Rough figures, taken from calculations and perturbed at random

The nearest-neighbour configuration of In on the Ga sublattice and Cd occupying one Ga site in wurtzite GaN in P63mc was studied in approximate HSE06, where its equilibrium binding energy at the valence band's top equals 0.28 eV. Substitutional Hf on the Al site with a single Y atom replacing Al as its nearest neighbour in α-Al2O3 was studied in approximate HSE06 (remark: some electrons of Hf_Al–Y_Al(-3) may be the host's own; some electrons of Hf_Al(-2) may be the host's own), where its binding energy (positive if they attract) (Hf_Al(-2) + Y_Al(0) + e⁻ → Hf_Al–Y_Al(-3)) equals 1.45 eV. Fe interstitial in charge state +2 in Ga2O3 (β-phase, unpaired electrons: 4) was studied in approximate r2SCAN, where its migration energy (along [0 1 0]) equals 0.23 eV. The Ta-on-Hf substitution and the Sc_Hf substitutional defect on neighbouring sites in monoclinic HfO2 was studied in approximate HSE06, where its binding energy for all-neutral constituents equals 4.19 eV. Within approximate r2SCAN, the interstitial Be atom in charge state +2 in litharge-type SnO is found to have a hopping barrier for long-range diffusion (within the (0 0 1) plane) of 0.87 eV. Within approximate HSE06, carbon substituting for nitrogen paired with oxygen replacing a nitrogen atom in orthorhombic Si2N2O is found to have a charge-conserving binding energy for C_N(-1) + O_N(-1) → C_N–O_N(-2) of -0.3 eV. Within approximate HSE06, W on Hf's site next to Y on Zr's site in HfZrO4 in Pc (an ordered alloy) is found to have a defect-pair binding energy for W_Hf(0) + Y_Zr(-1) → W_Hf–Y_Zr(-1) of -0.17 eV. Within approximate HSE06, mobile interstitial Fe carrying total charge +3 in ZnO in P63mc (wurtzite, unpaired electrons: 5) (remark: In r2SCAN a form with the displaced host atom further from the guest, or the host further rearranged, lies up to 0.3 eV below the lowest compact form) is found to have a migration barrier (within the (0 0 1) plane) of 1.43 eV. Substitutional C on the S sublattice next to substitutional Ta on the Mo sublattice in 2H-MoS2 in P63/mmc was studied in approximate HSE06, where its binding energy for all-neutral constituents equals -0.27 eV. Within approximate HSE06, Si on Ga's site next to a vacancy of As in CuAu-type InGaAs2 (an ordered alloy) is found to have a binding energy for all-neutral constituents of 0.25 eV. Au on Si's site next to interstitial Si in silicon was studied in approximate HSE06 (remark: Au_Si–Si_i(+1) has rearranged away from the named sites), where its +1/-1 level relative to the VBM equals 1.26 eV. The C_N-Y_Al pair in wurtzite AlN was studied in approximate HSE06, where its binding energy (positive if they attract) (Fermi level at the conduction band's bottom) equals 0.22 eV. A complex of a chlorine atom occupying an oxygen site and magnesium on the zirconium site in monoclinic ZrO2 was studied in approximate HSE06, where its binding energy for all-neutral constituents equals 4.93 eV. Within approximate HSE06, the nearest-neighbour configuration of interstitial H and substitutional Y on the Hf site in HfSiO4 in I41/amd is found to have a neutral binding energy of 6.54 eV. Within approximate HSE06, the H interstitial with one P atom in place of a host Si atom as its nearest neighbour in 4H-SiC is found to have a ε(+2/0) referenced to the valence band edge of 1.03 eV. Within approximate r2SCAN, Sn migration by the interstitial mechanism in SiO2 in P3221 (α-quartz, charge +2) (remark: The lowest form's or the saddle's largest moves, in the smaller cell and then in HSE06, add up to over 0.8 Å, so HSE06's value is less sure) is found to have an activation energy for migration (along [0 0 1]) of 0.73 eV.